magnesium silicide (100) surface (P4/nmm, No. 129) by ML-r²SCAN -> WF 3.66 eV
ScTi$_2$Sb (Cmcm, No. 63) by ML-r²SCAN -> plasma frequency 2.15 eV
Y$_2$Al$_5$V$_{12}$NiPt$_3$ (Cmc2$_1$, No. 36) by ML-r²SCAN -> estimated bandgap 0.00 eV
LaScO$_3$/Ba$_{0.5}$Pb$_{0.5}$Hf$_{0.75}$Sn$_{0.25}$O$_3$ interface, (001) orientation, at the in-plane lattice constant of Sr$_{0.5}$Pb$_{0.5}$HfO$_3$ by an ML model of a dielectric-dependent hybrid + spin-orbit coupling (remark: this method failed a lab check) -> valence band step from the second layer to the first layer -0.28 eV
Zn$_8$(NH$_2$)$_8$ClF$_7$ (P1, No. 1) by ML-TASK -> estimated bandgap 5.13 eV
Ca$_3$AlN (Pm$\bar{3}$m, No. 221) by ML-r2SCAN+rVV10 -> ΔH$_f$ -0.65 eV/atom
Mn in the Au matrix (T = 600 K) by ML-r²SCAN -> Gibbs energy of GB segregation -0.05 eV
LaScSb$_2$ (R$\bar{3}$m, No. 166) by ML-r²SCAN -> bulk modulus 61 GPa